Surrogate-model predictions

At the estimated r²SCAN+rVV10 level, V3Sn(111) grown on AuSn(0001) shows an interface separation energy of 3.09 J/m^2. According to estimated r²SCAN+rVV10, MgWO4(010) grown on BP(110) has an interface separation energy of 0.42 J/m^2. At the estimated r²SCAN+rVV10 level, HoMg(110) grown on HfSe3(001) (remark: this method failed a lab check: work of separation) shows an interface separation energy of 2.51 J/m^2. According to estimated r²SCAN+rVV10, P-62m Pd2Ge(10-10) on Fm-3m Cu(100) has an interface separation energy of 2.95 J/m^2. According to estimated r²SCAN+rVV10, a Ni(111) coating on rutile-structured TiO2(100) (remark: this method failed a lab check: a work of adhesion's change between two substrates) has a work of interfacial separation per unit area of 1.05 J/m^2. According to estimated r²SCAN+rVV10, SnS2(0001) grown on CaSO4(100) has an interface separation energy of 0.24 J/m^2. At the estimated r²SCAN+rVV10 level, NbSb2(20-1) grown on SrGa4(101) shows an interface separation energy of 1.36 J/m^2. According to estimated r²SCAN+rVV10, hexagonal C(0001) grown on Ti5Si3(0001) has an interface separation energy of 1.51 J/m^2. According to estimated r²SCAN+rVV10, ScPd3(111) grown on GaAsO4(0001) (remark: this method failed a lab check: work of separation) has an interface separation energy of 1.98 J/m^2. At the estimated r²SCAN+rVV10 level, a Pt3Sn(111) coating on B-terminated HfB2(0001) (remark: this method has passed no lab check, and failed one on pairs that react) shows a work of interfacial separation per unit area of 3.5 J/m^2. At the estimated r²SCAN+rVV10 level, La(001) on W5Si3(101) (W5Si3 structure) (remark: this method has passed no lab check, and failed one on pairs that react) shows a work of interfacial separation per unit area of 3.29 J/m^2. At the estimated r²SCAN+rVV10 level, ScSi(001) grown on ZnTe(110) (remark: this method failed a lab check: work of separation) shows an interface separation energy of 0.8 J/m^2. According to estimated r²SCAN+rVV10, Nb3Sn(100) grown on Cu2ZnSnS4(001) (remark: this method failed a lab check: work of separation) has an interface separation energy of 2.88 J/m^2. According to estimated r²SCAN+rVV10, R-3m Y2C(10-14) on Pm-3m Sr3BiN(110) (remark: this method failed a lab check: work of separation) has an interface separation energy of 0.69 J/m^2. According to estimated r²SCAN+rVV10, Zr2Si(001) grown on MgO(100) (remark: this method failed a lab check: work of separation) has an interface separation energy of 1.54 J/m^2. According to estimated r²SCAN+rVV10, V6C5(0001) grown on Si2N2O(010) (remark: this method failed a lab check: work of separation) has an interface separation energy of 2.78 J/m^2. According to estimated r²SCAN+rVV10, KNO3(11-20) grown on In4Sn3O12(001) has an interface separation energy of 0.76 J/m^2. According to estimated r²SCAN+rVV10, an Y(0001) coating on ZrC(001) (remark: this method has passed no lab check, and failed one on pairs that react) has a work of interfacial separation per unit area of 2.59 J/m^2. At the estimated r²SCAN+rVV10 level, P-6m2 TaN(10-11) on Cmcm NbB(010) shows an interface separation energy of 4.01 J/m^2. According to estimated r²SCAN+rVV10, Th(111) grown on HfTe2(0001) has an interface separation energy of 1.3 J/m^2. At the estimated r²SCAN+rVV10 level, a Ni(111) coating on NiSi(210) (remark: this method has passed no lab check, and failed one on pairs that react) shows a work of interfacial separation per unit area of 3.79 J/m^2. According to estimated r²SCAN+rVV10, YRh2(110) grown on LaNi2(100) has an interface separation energy of 3.25 J/m^2. At the estimated r²SCAN+rVV10 level, KLaO2(10-14) grown on CaTiO3(010) shows an interface separation energy of 2.52 J/m^2. According to estimated r²SCAN+rVV10, YSb(100) grown on Rb2Te(111) (remark: this method failed a lab check: work of separation) has an interface separation energy of 0.21 J/m^2. At the estimated r²SCAN+rVV10 level, I-42d CdSnAs2(110) on F-43m ScNiBi(110) shows an interface separation energy of 1.91 J/m^2. At the estimated r²SCAN+rVV10 level, CoGa(110) grown on AlAsO4(10-12) (remark: this method failed a lab check: work of separation) shows an interface separation energy of 1.93 J/m^2. At the estimated r²SCAN+rVV10 level, an Al(111) coating on LaGaO3(100) (remark: this method failed a lab check: a work of adhesion's change between two substrates) shows a work of interfacial separation per unit area of 1.36 J/m^2. At the estimated r²SCAN+rVV10 level, Im-3m Mo(100) on Fm-3m LaSe(100) shows an interface separation energy of 2.19 J/m^2. At the estimated r²SCAN+rVV10 level, Pnma FeB(210) on P4/mmm CoPt(001) shows an interface separation energy of 4.44 J/m^2. At the estimated r²SCAN+rVV10 level, MgBe2N2(0001) grown on AuI(001) shows an interface separation energy of 0.25 J/m^2. According to estimated r²SCAN+rVV10, SrIn2O4(100) grown on YOF(0001) has an interface separation energy of 0.69 J/m^2. At the estimated r²SCAN+rVV10 level, NiSi(001) grown on tetragonal MoO2(101) shows an interface separation energy of 2.36 J/m^2.